Predictions of a model fitted to DFT for real and hypothetical materials (not calculations):

Crystal & Method & Work per unit area to rigidly separate the interface [J m-2] \\
\hline
PdS$_{2}$ monolayer supported on TiSe$_{2}$ & ML-r2SCAN+rVV10 & 0.28 \\